Estimates, from a fitted model

For each compound: ML-estimated highest optical phonon frequency [cm-1]; ML-estimated Debye θ [K]; ML-estimated polycrystalline shear modulus [GPa]; ML-estimated Young's modulus [GPa]; ML-estimated point of fusion [kelvin]
Tb2HfZr3NiS12 = 382 297 34.5 85 1600
BrCoO8S2 = 1229 344 23.7 58 770
La0.4Gd1.6O3 (C2/m, #12) = 599 370 61 157 2500
BCCr2 = 826 844 182 435 2100
Be3Mg2S5 = 574 523 42.6 107 1700
Mg2As0.5V1.5O7 = 1002 549 50 132 1400
Bi7K3Se12 (Cm, #8) = 167 157 15.2 38.4 970
GeN4OsZn2 = 809 439 75 197 1500
AgGa3Sr2 = 180 244 26.6 67 1100
Au2S10Sr6 = 398 244 23.5 59 1400
tellurium tetrabromide (TeBr4) = 226 113 5.6 14.6 450
O2F = 1489 187 5.2 13.1 140
FeTe6O13 = 781 278 26.3 65 980
Cr4Cs2Mn2O25Sb4 = 962 300 25.8 64 1200
MnAsSe3 = 292 195 17.8 43.9 910
CdGaLaO4 = 690 376 47.2 126 1800